ML-DFT-r2SCAN gives the iron tin arsenide FeSnAs [I4mm, tetragonal] a VLT (10 nm film) of 17 %. ML-DFT-r2SCAN gives the strontium ruthenium bismuth antimonide Sr$_{2}$Ru$_{4}$BiSb$_{3}$ [P-4m2, tetragonal] a VLT (10 nm film) of 36 %. ML-DFT-r2SCAN predicts that MgZrNiIr intermetallic [F-43m, cubic] has a VLT (10 nm film) of 36 %. ML-DFT-r2SCAN predicts that BaAg$_{5}$V$_{7}$ intermetallic [Imm2, orthorhombic] has a VLT (10 nm film) of 22 %.